Compound; Symmetry; Functional; Electronic part of the polarisability (α_el) [Å³ per formula unit]
Ba2Sr6NiBi3O18; #6; ML-HSE06; 51.2
Tb2MgS4; #36; ML-r2SCAN; 22.9
Ag2VO(P2O7); P21/c; ML-HSE06; 17.1
Ag2O; #224; ML-HSE06; 7.9
SrWTeO5F2; #14; ML-HSE06; 15.5
Sn2Ti3O8; #12; ML-HSE06; 25.4
Ba2Sr3Tb10O20; #13; ML-r2SCAN; 61.5
Tl2GeO3; #147; ML-r2SCAN; 15.8